According to ML-DFT (r2SCAN), Er4SiS2 (space group Cmcm) has a phonon-limited resistivity at 300 K of 91 μΩ cm. According to ML-hybrid DFT (HSE06), Be5Fe5Si3Sn2N5O15 (space group P1, triclinic) has an estimated band gap of 2.67 eV.